Output of a DFT surrogate for known or invented materials (not first-principles results)

interface of AgTa₀.₇₅Nb₀.₂₅O₃ with CaHf₀.₅Ti₀.₅O₃ on SrTiO₃(001)
functional: an ML model of a dielectric-dependent hybrid with spin–orbit coupling
remark: this method failed a lab check
band offset CBM(second layer) − CBM(first layer): 1.1 eV

interface of β-Al₀.₇₅In₀.₂₅GaO₃ with β-(Al₀.₇₅Ga₀.₂₅)₂O₃ on β-LuBiO₃(001)
functional: an ML model of a dielectric-dependent hybrid with spin–orbit coupling
remark: this method failed a lab check
band offset CBM(second layer) − CBM(first layer): 0.7 eV

interface of β-(Al₀.₂₅Ga₀.₇₅)₂O₃ with β-(Al₀.₇₅In₀.₂₅)₂O₃ on β-Al₁.₂₅Ga₀.₇₅O₃(010)
functional: an ML model of a dielectric-dependent hybrid with spin–orbit coupling
remark: this method failed a lab check
band offset CBM(second layer) − CBM(first layer): 0.2 eV

KNbO3/Ba0.5Pb0.5Sn0.25Ti0.75O3 on NaSbO3(001)
functional: an ML model of a dielectric-dependent hybrid with spin–orbit coupling
remark: this method failed a lab check
band offset CBM(second layer) − CBM(first layer): 0.6 eV

interface of SrZr₀.₅Ti₀.₅O₃ with BaSn₀.₅Ti₀.₅O₃ on Ba₀.₅Pb₀.₅Sn₀.₅Ti₀.₅O₃(001)
functional: an ML model of a dielectric-dependent hybrid with spin–orbit coupling
remark: this method failed a lab check
band offset CBM(second layer) − CBM(first layer): 0.2 eV

interface of BaZr₀.₇₅Ti₀.₂₅O₃ with AgNbO₃ on PbTiO₃(001)
functional: an ML model of a dielectric-dependent hybrid with spin–orbit coupling
remark: this method failed a lab check
band offset CBM(second layer) − CBM(first layer): -1.2 eV

SrZrO3/La0.5Bi0.5ScO3 on SrTiO3(001)
functional: an ML model of a dielectric-dependent hybrid with spin–orbit coupling
remark: this method failed a lab check
band offset CBM(second layer) − CBM(first layer): -0.8 eV

interface of LaScO₃ with SrZr₀.₂₅Hf₀.₇₅O₃ on BaSnO₃(001)
functional: an ML model of a dielectric-dependent hybrid with spin–orbit coupling
remark: this method failed a lab check
band offset CBM(second layer) − CBM(first layer): -0.3 eV